Machine-learning estimates, not calculations

## delafossite PtCoO2(0001) on rhombohedral MgB9N(0001)
surrogate r2SCAN+rVV10 results
remark: this method failed a lab check: work of separation
ideal work of separation: 5.82 J m-2

## tantalum nitride (10-10) [P-6m2] on orthorhombic iron diphosphide (101)
surrogate r2SCAN+rVV10 results
remark: this method failed a lab check: work of separation
ideal work of separation: 1.85 J m-2

## Im-3m Ir3Ge7(110) on I4/mcm Mo5Si3(101)
surrogate r2SCAN+rVV10 results
ideal work of separation: 3.24 J m-2

## tetragonal copper cadmium germanium selenide (001) on rock-salt nickel oxide (100)
surrogate r2SCAN+rVV10 results
ideal work of separation: 0.83 J m-2

## monoclinic CuAl(11-2) on orthorhombic yttrium borate (100)
surrogate r2SCAN+rVV10 results
remark: this method failed a lab check: work of separation
ideal work of separation: 1.62 J m-2

## Pm-3m LaMg(100) on Fm-3m Ag(100)
surrogate r2SCAN+rVV10 results
ideal work of separation: 2.07 J m-2

## ilmenite-type calcium stannate (10-14) on tetragonal tin monoxide (001)
surrogate r2SCAN+rVV10 results
ideal work of separation: 0.49 J m-2

## cubic Ba3SnO(100) on hexagonal yttrium diboride (11-20)
surrogate r2SCAN+rVV10 results
ideal work of separation: 1.66 J m-2

## orthorhombic AuSn4(010) on cubic HoTl(111)
surrogate r2SCAN+rVV10 results
ideal work of separation: 2.05 J m-2

## wurtzite-structured aluminum nitride (11−20) with a titanium aluminide (101) overlayer
surrogate r2SCAN+rVV10 results
remark: this method failed its lab check
ideal work of separation: 2.26 J m-2

## cubic Mo3Ga(111) on hexagonal thulium(10-11)
surrogate r2SCAN+rVV10 results
ideal work of separation: 3.69 J m-2

## P4/nmm PbClF(001) on Fm-3m CsF(100)
surrogate r2SCAN+rVV10 results
ideal work of separation: 0.24 J m-2